HfC3Al2 (P4/mmm) was studied in ML-r²SCAN, where its figure of merit ρλ along the optimal transport axis equals 11.5 ×10⁻¹⁶ Ω m². Al$_6$In (Cmcm) was studied in ML-r²SCAN, where its figure of merit ρλ along the optimal transport axis equals 7.9 ×10⁻¹⁶ Ω m². Within ML-r²SCAN, Ni$_3$Rh$_3$Fe$_2$ (Pmmm) is found to have a figure of merit ρλ along the optimal transport axis of 8.5 ×10⁻¹⁶ Ω m². Y$_8$PtRu$_2$ (C2/m) was studied in ML-r²SCAN, where its figure of merit ρλ along the optimal transport axis equals 21.8 ×10⁻¹⁶ Ω m². Nb$_6$Sn$_5$ (Immm) was studied in ML-r²SCAN, where its figure of merit ρλ along the optimal transport axis equals 20.7 ×10⁻¹⁶ Ω m². Ag$_3$TeF$_2$ (Immm) was studied in ML-r²SCAN, where its figure of merit ρλ along the optimal transport axis equals 13.0 ×10⁻¹⁶ Ω m². GdLuO2 (R-3m) was studied in ML-r²SCAN, where its figure of merit ρλ along the optimal transport axis equals 37.6 ×10⁻¹⁶ Ω m². Within ML-r²SCAN, NbCu2Zn (P4/mmm) is found to have a figure of merit ρλ along the optimal transport axis of 6.37 ×10⁻¹⁶ Ω m². ScNiAg$_3$Bi$_3$ (P3m1) was studied in ML-r2SCAN+rVV10, where its figure of merit ρλ along the optimal transport axis equals 19.3 ×10⁻¹⁶ Ω m². Within ML-r²SCAN, NbMnB2 (Pnma) is found to have a figure of merit ρλ along the optimal transport axis of 19.4 ×10⁻¹⁶ Ω m². Ba$_3$Zn$_6$Co$_2$Ni$_3$Ru (I$\bar{4}$m2) was studied in ML-r²SCAN, where its figure of merit ρλ along the optimal transport axis equals 25.8 ×10⁻¹⁶ Ω m². Zr$_4$PdP (I422) was studied in ML-r²SCAN, where its figure of merit ρλ along the optimal transport axis equals 13.4 ×10⁻¹⁶ Ω m². Hf2ZnAs4PPd2 (P4mm) was studied in ML-r²SCAN, where its figure of merit ρλ along the optimal transport axis equals 16.4 ×10⁻¹⁶ Ω m². Within ML-r²SCAN, Fe$_3$Rh$_2$In (P4/mmm) is found to have a figure of merit ρλ along the optimal transport axis of 11.5 ×10⁻¹⁶ Ω m². Within ML-r²SCAN, La$_5$Sn$_4$ (P6$_3$/mcm) is found to have a figure of merit ρλ along the optimal transport axis of 41.7 ×10⁻¹⁶ Ω m². Within ML-r²SCAN, Au$_8$In$_2$Sn (P$\bar{1}$) is found to have a figure of merit ρλ along the optimal transport axis of 13.0 ×10⁻¹⁶ Ω m². Within ML-r²SCAN, Y4Pt2Cu3 (C2/m) is found to have a figure of merit ρλ along the optimal transport axis of 14.4 ×10⁻¹⁶ Ω m². Ru$_2$VMo$_3$ (Cmmm) was studied in ML-r²SCAN, where its figure of merit ρλ along the optimal transport axis equals 7.0 ×10⁻¹⁶ Ω m². Mg$_3$Sn$_2$Sb$_2$Pd$_5$ (I4mm) was studied in ML-r²SCAN, where its figure of merit ρλ along the optimal transport axis equals 13.2 ×10⁻¹⁶ Ω m². Pd2Ir2Al (Immm) was studied in ML-r²SCAN, where its figure of merit ρλ along the optimal transport axis equals 6.78 ×10⁻¹⁶ Ω m². Within ML-r²SCAN, La6Y4Zn3Rh9 (P-3m1) is found to have a figure of merit ρλ along the optimal transport axis of 24.1 ×10⁻¹⁶ Ω m². U$_3$Ti$_4$Tl$_9$Cr$_2$S$_{18}$ (R$\bar{3}$m) was studied in ML-r²SCAN, where its figure of merit ρλ along the optimal transport axis equals 58.1 ×10⁻¹⁶ Ω m². ZrIrGa (P-62m) was studied in ML-r²SCAN, where its figure of merit ρλ along the optimal transport axis equals 13.5 ×10⁻¹⁶ Ω m². GaSbSe$_4$ (C2/m) was studied in ML-r2SCAN+rVV10, where its figure of merit ρλ along the optimal transport axis equals 37.8 ×10⁻¹⁶ Ω m².